{"formula": "InLiMgO₆Te", "sg": "Pna2₁, No. 33", "case": "single Te ↔ Mg site swap, charge: 0", "xc": "ML-DFT-r2SCAN", "energy required to interchange two atoms on nearby lattice sites [eV]": 2.98}
{"formula": "O₆Pb₂SnZr", "sg": "I4mm, No. 107", "case": "single Sn ↔ Zr site swap, charge: 0", "xc": "ML-DFT-r2SCAN", "energy required to interchange two atoms on nearby lattice sites [eV]": -0.04}